Surrogate-model predictions

{"formula": "Pt2Ge3(001) (Pnma) on a NiSb(10-10) (P63/mmc) substrate", "xc": "ML-estimated r2SCAN+rVV10", "work of separation [J/m²]": 1.54}
{"formula": "YB12(111) (Fm-3m) on a Tm(10-10) (P63/mmc) substrate", "xc": "ML-estimated r2SCAN+rVV10", "work of separation [J/m²]": 4.59}
{"formula": "interface between K(110) and YOF(0001)", "xc": "ML-estimated r2SCAN+rVV10", "remark": "this method failed a lab check: a work of adhesion's change between two substrates", "work of separation [J/m²]": 0.42}
{"formula": "AlP(110) (F-43m) on a CuAlS2(101) (I-42d) substrate", "xc": "ML-estimated r2SCAN+rVV10", "work of separation [J/m²]": 0.73}
{"formula": "CaCl2(010) (Pnnm) on a SrZn2As2(10-11) (P-3m1) substrate", "xc": "ML-estimated r2SCAN+rVV10", "work of separation [J/m²]": 0.39}
{"formula": "MgPd(110) (Pm-3m) on a Sr2Ta2O7(010) (Cmcm) substrate", "xc": "ML-estimated r2SCAN+rVV10", "remark": "this method failed a lab check: work of separation", "work of separation [J/m²]": 0.88}
{"formula": "Cu2CdGeTe4(001) (I-42m) on a CuI(110) (F-43m) substrate", "xc": "ML-estimated r2SCAN+rVV10", "work of separation [J/m²]": 0.26}
{"formula": "Co(111) (Fm-3m) on a TiO2(110) (P42/mnm) substrate", "xc": "ML-estimated r2SCAN+rVV10", "remark": "this method failed a lab check: work of separation", "work of separation [J/m²]": 1.29}
{"formula": "BaSnO3(110) (Pm-3m) on a CsGeI3(11-20) (R3m) substrate", "xc": "ML-estimated r2SCAN+rVV10", "work of separation [J/m²]": 0.42}
{"formula": "Pm-3m HfRu(110) on Fm-3m CaF2(110)", "xc": "ML-estimated r2SCAN+rVV10", "remark": "this method failed a lab check: work of separation", "work of separation [J/m²]": 0.92}
{"formula": "YGe3(001) (Cmcm) on a Pt2Si(101) (I4/mmm) substrate", "xc": "ML-estimated r2SCAN+rVV10", "work of separation [J/m²]": 2.68}
{"formula": "Cs2O(10-14) (R-3m) on a RbLaS2(10-11) (R-3m) substrate", "xc": "ML-estimated r2SCAN+rVV10", "work of separation [J/m²]": 0.45}
{"formula": "P63/mmc Ru(10-10) on Pnnm CuSe2(010)", "xc": "ML-estimated r2SCAN+rVV10", "work of separation [J/m²]": 2.68}
{"formula": "PtCoO2(01-12) (R-3m) on an AuBr(001) (P42/ncm) substrate", "xc": "ML-estimated r2SCAN+rVV10", "remark": "this method failed a lab check: work of separation", "work of separation [J/m²]": 0.43}
{"formula": "P63/mmc Ti(0001) on I-42d ZnGeP2(100)", "xc": "ML-estimated r2SCAN+rVV10", "remark": "this method failed a lab check: work of separation", "work of separation [J/m²]": 3.56}
{"formula": "NbAu2(10-10) (P6/mmm) on a BiOCl(001) (P4/nmm) substrate", "xc": "ML-estimated r2SCAN+rVV10", "remark": "this method failed a lab check: work of separation", "work of separation [J/m²]": 1.46}
{"formula": "Ti5Si4(101) (P41212) on a BAs(100) (F-43m) substrate", "xc": "ML-estimated r2SCAN+rVV10", "remark": "this method failed a lab check: work of separation", "work of separation [J/m²]": 2.91}
{"formula": "WSi2(110) (I4/mmm) on a NaYS2(10-14) (R-3m) substrate", "xc": "ML-estimated r2SCAN+rVV10", "remark": "this method failed a lab check: work of separation", "work of separation [J/m²]": 1.15}
{"formula": "Cu15Si4(100) (I-43d) on a NbAs(001) (I41md) substrate", "xc": "ML-estimated r2SCAN+rVV10", "work of separation [J/m²]": 3.86}
{"formula": "Immm Ti3B4(001) on Cmcm FeAl6(100)", "xc": "ML-estimated r2SCAN+rVV10", "work of separation [J/m²]": 3.18}
{"formula": "Mg(10-10) (P63/mmc) on a Sn(110) (I41/amd) substrate", "xc": "ML-estimated r2SCAN+rVV10", "work of separation [J/m²]": 1.3}
{"formula": "Bi2S3(100) (Pnma) on a ZnSiN2(010) (Pna21) substrate", "xc": "ML-estimated r2SCAN+rVV10", "work of separation [J/m²]": 0.65}
{"formula": "PtGe(001) (Pnma) on a TbZn(110) (Pm-3m) substrate", "xc": "ML-estimated r2SCAN+rVV10", "work of separation [J/m²]": 2.69}
{"formula": "MgB2(10-11) (P6/mmm) on a SrCl2(111) (Fm-3m) substrate", "xc": "ML-estimated r2SCAN+rVV10", "remark": "this method failed a lab check: work of separation", "work of separation [J/m²]": 0.48}